Ca2Pd2ZnAl (Ibam) by ML-r2SCAN => ε″ (interband, 1.5 eV) 19.9